Surrogate-model predictions

ML-predicted r2SCAN+rVV10 gives Pm-3m RuAl(110) deposited on Imma BaAg2(121) an ideal work of separation of 2 J m⁻². ML-predicted r2SCAN+rVV10 predicts that Fm-3m Cu(110) deposited on F-43m NbFeSb(110) (remark: this method failed a lab check: work of separation) has an ideal work of separation of 3.1 J m⁻².